Estimated by a model fitted to DFT

P-3m1 Ag2F (01-11)/Fm-3m SnF3 (100) junction by ML-estimated r²SCAN+rVV10 (remark: this method failed a lab check: work of separation) -> ideal work of separation (W_sep) 0.5 J/m2